ML-r2SCAN with HSE06 band edges gives a tellurium-for-oxygen substitution in benitoite-type KMgP3O9 (remark: further charges may be stable) a donor level (1+/0) above E_v of 1.78 eV.